Values estimated by a neural network for real and hypothetical materials (not calculations):

K2NiTe2 (Immm) / ML-r2SCAN+rVV10 / formation energy -0.78 eV/atom